Surrogate-model predictions:

1. Ba₂C₂I (space group P1̄): ML-r2SCAN+rVV10 ΔHf -0.81 eV atom⁻¹